Crystal; Theory; Remark; Estimated Eg (Tauc) [eV]
amorphous As30Ag9Se61; ML-r2SCAN with HSE06's shift; "a learned potential made the glass; this method failed a lab check"; 1.24
amorphous 44.9In2O3·37.7GeO2·17.4WO3; ML-r2SCAN with HSE06's shift; "a learned potential made the glass; this method failed a lab check"; 3.26
amorphous B54La33Ni13 oxynitride with 23% N; ML-r2SCAN with HSE06's shift; "a learned potential made the glass; this method failed a lab check"; 4.15
amorphous 34.2In2O3·26.8WO3·20.1SnO2·18.8ZnO; ML-r2SCAN with HSE06's shift; "a learned potential made the glass; this method failed a lab check"; 3.27
a-In0.96B0.04O1.091N0.273; ML-r2SCAN with HSE06's shift; "a learned potential made the glass; this method failed a lab check"; 1.82
a-La0.87Te0.13O0.4N0.777; ML-r2SCAN with HSE06's shift; "a learned potential made the glass; this method failed a lab check"; 2.46
amorphous 55.1SiO2·25.4B2O3·19.6Y2O3; ML-r2SCAN with HSE06's shift; "a learned potential made the glass; this method failed a lab check"; 6.66
amorphous La42Hf40Si18 oxide; ML-r2SCAN with HSE06's shift; "a learned potential made the glass; this method failed a lab check"; 5.68
a-(Nb2O5)0.818(SiO2)0.109(HfO2)0.073; ML-r2SCAN with HSE06's shift; "a learned potential made the glass; this method failed a lab check"; 4.19
a-Mg0.65B0.35O0.587N0.392; ML-r2SCAN with HSE06's shift; "a learned potential made the glass; this method failed a lab check"; 4.22
amorphous W67Hf17Si14Ni2 oxide; ML-r2SCAN with HSE06's shift; "a learned potential made the glass; this method failed a lab check"; 4.18
amorphous 42.5B2O3·32.8SiO2·17.9ZnO·6.7P2O5; ML-r2SCAN with HSE06's shift; "a learned potential made the glass; this method failed a lab check"; 6.46
amorphous 58.8ZnO·13.8Al2O3·11.2In2O3·16.2SnO2; ML-r2SCAN with HSE06's shift; "a learned potential made the glass; this method failed a lab check"; 2.60
amorphous In24Te33Se43; ML-r2SCAN with HSE06's shift; "a learned potential made the glass; this method failed a lab check"; 0.90
a-Y0.67Zr0.21Si0.12O1.232N0.289; ML-r2SCAN with HSE06's shift; "a learned potential made the glass; this method failed a lab check"; 3.90
amorphous 58.5Al2O3·37.4SiO2·4.1Nb2O5; ML-r2SCAN with HSE06's shift; "a learned potential made the glass; this method failed a lab check"; 4.74
amorphous Ta63Al37 oxynitride with 39% N; ML-r2SCAN with HSE06's shift; "a learned potential made the glass; this method failed a lab check"; 3.49
a-(SiO2)0.98(B2O3)0.02; ML-r2SCAN with HSE06's shift; "a learned potential made the glass; this method failed a lab check"; 8.13
a-Pb54Sb30Te16; ML-r2SCAN with HSE06's shift; "a learned potential made the glass; this method failed a lab check"; 0.62
amorphous Bi61Nb29Ti7Mo3 oxide; ML-r2SCAN with HSE06's shift; "a learned potential made the glass; this method failed a lab check"; 3.60
a-As45Se41S14; ML-r2SCAN with HSE06's shift; "a learned potential made the glass; this method failed a lab check"; 1.58
a-(SiO2)0.85(HfO2)0.15; ML-r2SCAN with HSE06's shift; "a learned potential made the glass; this method failed a lab check"; 6.54
amorphous 61.3Ta2O5·23.5TiO2·6.7Nb2O5·8.4WO3; ML-r2SCAN with HSE06's shift; "a learned potential made the glass; this method failed a lab check"; 4.33
amorphous 59B2O3·24Al2O3·17P2O5; ML-r2SCAN with HSE06's shift; "a learned potential made the glass; this method failed a lab check"; 7.51
amorphous 49.7HfO2·18.3Al2O3·32ZrO2; ML-r2SCAN with HSE06's shift; "a learned potential made the glass; this method failed a lab check"; 5.40
amorphous Si70Al27Ti3 oxide; ML-r2SCAN with HSE06's shift; "a learned potential made the glass; this method failed a lab check"; 4.91
amorphous Zr89Al11 oxynitride with 28% N; ML-r2SCAN with HSE06's shift; "a learned potential made the glass; this method failed a lab check"; 3.47
amorphous Ta78Au17Ti5 oxide; ML-r2SCAN with HSE06's shift; "a learned potential made the glass; this method failed a lab check"; 4.23
a-Ge21As22Te10S47; ML-r2SCAN with HSE06's shift; "a learned potential made the glass; this method failed a lab check"; 1.53
a-(Y2O3)0.92(La2O3)0.08; ML-r2SCAN with HSE06's shift; "a learned potential made the glass; this method failed a lab check"; 5.17
amorphous 69.3TiO2·20.3La2O3·10.5Ta2O5; ML-r2SCAN with HSE06's shift; "a learned potential made the glass; this method failed a lab check"; 4.36
a-Ge19Si19Sb15Te47; ML-r2SCAN with HSE06's shift; "a learned potential made the glass; this method failed a lab check"; 0.68